K2U3Nb4GeO22 (space group P-1) | ML-r2SCAN meta-GGA | hole mass 7 m_e
O₉Sr₄Ta₂ (space group P3̄c1) | an ML model of a calculation of effective masses (r²SCAN on HSE06's structure, without spin-orbit coupling) | mean hole mass 9 mₑ
RbDy2Cl7 (space group Pnma) | ML-r²SCAN+rVV10 | hole mass 5 m_e
TaB3SbAsO11 (space group P-1) | ML-r2SCAN meta-GGA | hole mass 3 m_e